* Cd3La3Pt (Imm2), neutral Cd monovacancy, Cd-rich: ML-r2SCAN meta-GGA ΔEf 1.10 eV
* Mo8Cu3 (R-3m), neutral Cu vacancy, Cu-rich: ML-r2SCAN meta-GGA ΔEf 1.80 eV
* Hf3NO2Ti9V3 (Aea2), neutral N monovacancy, N-rich: ML-r2SCAN meta-GGA ΔEf 4.36 eV
* Al8O24Sm5SrTh2 (P-4m2), neutral O monovacancy, O-rich: ML-r2SCAN meta-GGA ΔEf 6.59 eV
* CoNbSe3Tl (P2_1/m), neutral Tl monovacancy, Tl-rich: ML-r2SCAN+rVV10 ΔEf 0.74 eV
* HfO8P2Ra (C2/c), neutral Hf monovacancy, Hf-rich: ML-r2SCAN meta-GGA ΔEf 16.49 eV
* IrPt3Si4 (Pm), neutral Si monovacancy, Si-rich: ML-r2SCAN meta-GGA ΔEf 1.23 eV
* BeCrMo7Ni7Y16 (P1), neutral Mo monovacancy, Mo-rich: ML-r2SCAN+rVV10 ΔEf 1.55 eV
* Nd4C3O4 (P-1), neutral O vacancy, O-rich: ML-r2SCAN+U ΔEf 6.06 eV
* CoGeLa3S7 (I-4), neutral S monovacancy, S-rich: ML-r2SCAN meta-GGA ΔEf 2.12 eV
* CeLa3O12P4 (Pm), neutral O monovacancy, O-rich: ML-r2SCAN meta-GGA ΔEf 4.80 eV
* Ca3O20Ta7 (Cmmm), neutral O monovacancy, O-rich: ML-r2SCAN meta-GGA ΔEf 5.95 eV